Estimated by a model fitted to DFT

[surrogate HSE06] 4H-SiC, Cl on Si's site next to interstitial N: binding energy (positive if they attract) (Cl_Si(0) + N_i(-1) → Cl_Si–N_i(-1)) = 2.22 eV
[ML-estimated HSE06] wurtzite AlN [P63mc], substitutional Mn on the Al sublattice next to a missing N atom (remark: shallow levels aren't counted): distance of the 0/-1 level below the conduction band = 1.26 eV